Neural-network predictions for materials that may not exist (not first-principles results)

| Crystal | Symmetry | System | Theory | Remark | (0/−) CTL above the VBM [eV] |
|---|---|---|---|---|---|
| Mg2SnTe4 | Pnma, orthorhombic | tellurium-on-tin antisite | ML-HSE06 hybrid DFT | further charges may be stable | 1.16 |
| ordered In0.75Ga0.25P | P-43m, cubic | oxygen dopant on a phosphorus site | ML-HSE06 hybrid DFT | further charges may be stable | 1.41 |
| K2Cu4S3 | C2/m | K vacancy | ML-HSE06 hybrid DFT | further charges may be stable | 0.03 |
| Y6ZnCuSi2Se14 | P63 | Y on Si's site | ML-r²SCAN with HSE06 band edges | further charges may be stable | 0.33 |
| RaGaGeH | P3m1 | Ga on Ge's site | ML-HSE06 hybrid DFT | further charges may be stable | 0.38 |
| Rb2Mo3O9(SeO3) | P6_3, hexagonal | lithium dopant on a selenium site | ML-r²SCAN with HSE06 band edges | further charges may be stable | 2.07 |
| LiSrSiO3(OH) | P2_1, monoclinic | lithium-on-strontium antisite | ML-r²SCAN with HSE06 band edges | further charges may be stable | 1.85 |
| MgGa2SiN4 | I-42m, tetragonal | lithium dopant on a magnesium site | ML-DD-RSH-CAM | further charges may be stable | 1.47 |
| CaSi7Sb10 | Pc, monoclinic | silicon-on-antimony antisite | ML-r²SCAN with HSE06 band edges | further charges may be stable | 0.08 |
| K3ScF6 | P2_1/c, monoclinic | missing fluorine atom | ML-DD-RSH-CAM | further charges may be stable | 9.34 |
| PKU-5 (Al4B6O15) | - | Ni on Al's site | ML-r²SCAN with HSE06 band edges | further charges may be stable | 2.54 |
| GaSc3P4 | P-43m | P on Sc's site | ML-r²SCAN with HSE06 band edges | further charges may be stable | 1.49 |
| AgP2Se | Pbca | As on Se's site | ML-HSE06 hybrid DFT | further charges may be stable | 0.70 |
| Sc2GeSe4 | Fd-3m, cubic | germanium-on-selenium antisite | ML-r²SCAN+rVV10 with HSE06 band edges | further charges may be stable | 0.47 |
| Mg6GeO8 | Fm-3m, cubic | lithium dopant on a magnesium site | ML-DD-RSH-CAM | further charges may be stable | 2.38 |
| Cd5TeS4 | I-4m2 | Li on Cd's site | ML-r²SCAN+rVV10 with HSE06 band edges | further charges may be stable | 0.11 |
| CaAlO(BO3) | Ccc2, orthorhombic | lithium dopant on a calcium site | ML-HSE06 hybrid DFT | further charges may be stable | 1.30 |
| Sb2Se3 | C2/m, monoclinic | iron dopant on an antimony site | ML-r²SCAN+rVV10 with HSE06 band edges | further charges may be stable | 0.29 |
| BaBr·2H2O | P2_1/c, monoclinic | bromine self-interstitial | ML-HSE06 hybrid DFT | further charges may be stable | 2.09 |
| AlSP | P6_3/mmc, hexagonal | missing aluminum atom | ML-HSE06 hybrid DFT | further charges may be stable | 0.18 |
| LaBiSnS5 | Pmc2_1, orthorhombic | antimony dopant on a tin site | ML-r²SCAN+rVV10 with HSE06 band edges | further charges may be stable | 0.89 |
| FrRb3S2 | P-4m2, tetragonal | nitrogen dopant on a sulfur site | ML-HSE06 hybrid DFT | further charges may be stable | 2.64 |
| YSbO4 | C2/c, monoclinic | antimony self-interstitial | ML-r²SCAN with HSE06 band edges | further charges may be stable | 3.86 |
| Al4SnO7 | Pmn21 | Ca on Al's site | ML-r²SCAN with HSE06 band edges | further charges may be stable | 1.65 |